Compound & Space group & Theory & Largest shear thickness coupling k2 [%] \\
\hline
GdBiO3 & Cm & ML-r2SCAN and HSE06 & 16.9 \\
Ca3Pb2O7 (calcium lead oxide) & Cmc2_1, orthorhombic & ML-r2SCAN+U and PBEsol+U & 0.9 \\
CaGe2P2 & P4_2mc, tetragonal & ML-r2SCAN & 1.2 \\
GaAm2Pr3Cs8O14 & Cmc2_1, orthorhombic & ML-r2SCAN & 0.8 \\
MnCaTeO6 & P312, trigonal & ML-r2SCAN+U and HSE06 & 0.8 \\
Rb3PO4 & Imm2, orthorhombic & ML-r2SCAN & 2.3 \\
Hg4V2O9 (mercury vanadium oxide) & P2_1, monoclinic & ML-r2SCAN & 2.3 \\
Bi2CuTiO6 (bismuth copper titanium oxide) & R3, rhombohedral & ML-r2SCAN & 49.1 \\